Surrogate-model predictions

Crystal, Method, Remark, Work of separation [J/m²]
Zn(0001) on a ZrN(110) substrate, ML-r2SCAN+rVV10, "this method has passed no lab check, and failed one on pairs that react", 2.23
cubic LaSn3(110) with an orthorhombic CoB(210) overlayer, ML-r2SCAN+rVV10, -, 2.27
cubic Ta(100) with a tetragonal TiAl3(001) overlayer, ML-r2SCAN+rVV10, -, 3.76
hexagonal Hf2S(10-12) with a cubic V(100) overlayer, ML-r2SCAN+rVV10, -, 3.49